Machine-learning estimates, not calculations

a cubic MgPd (111)/rhombohedral SnSb₂Te₄ (0001) junction was studied in estimated r²SCAN+rVV10 (remark: this method failed a lab check: work of separation), where its ideal work of separation equals 1.6 J/m2.
Within estimated r²SCAN+rVV10, Cmcm Pd3Te2(010) on R-3c LaCuO3(10-14) is found to have an ideal work of separation of 1.3 J/m2.
an orthorhombic PtGe₂ (010)/double perovskite Ca₃WO₆ (001) junction was studied in estimated r²SCAN+rVV10 (remark: this method failed a lab check: work of separation), where its ideal work of separation equals 1.4 J/m2.
Within estimated r²SCAN+rVV10, a trigonal MgI₂ (0001)/cubic PbSe (111) junction is found to have an ideal work of separation of 0.2 J/m2.
a cubic K₂O (110)/cubic CdSe (110) junction was studied in estimated r²SCAN+rVV10, where its ideal work of separation equals 1.1 J/m2.
Within estimated r²SCAN+rVV10, a cubic LaH₂ (110)/monoclinic Ga₂O₃ (100) junction (remark: this method failed a lab check: work of separation) is found to have an ideal work of separation of 1.1 J/m2.
Fm-3m Co(111) on C2/c SnNb2O6(001) was studied in estimated r²SCAN+rVV10 (remark: this method failed a lab check: work of separation), where its ideal work of separation equals 1.6 J/m2.
Within estimated r²SCAN+rVV10, Fm-3m Au(111) on Pnma Pt3Ge2(100) is found to have an ideal work of separation of 2.6 J/m2.
an orthorhombic InBr (010)/defect chalcopyrite ZnIn₂Te₄ (100) junction was studied in estimated r²SCAN+rVV10, where its ideal work of separation equals 0.3 J/m2.
Within estimated r²SCAN+rVV10, a MAX-phase Zr₂InN (0001)/L12 ScRh₃ (111) junction is found to have an ideal work of separation of 4.8 J/m2.
a hexagonal NiSb (101̄1)/L21 Co₂FeAl (100) junction was studied in estimated r²SCAN+rVV10, where its ideal work of separation equals 3.7 J/m2.
Within estimated r²SCAN+rVV10, Pm-3m PrHg(100) on P4/mbm Nb3Si2(100) is found to have an ideal work of separation of 3 J/m2.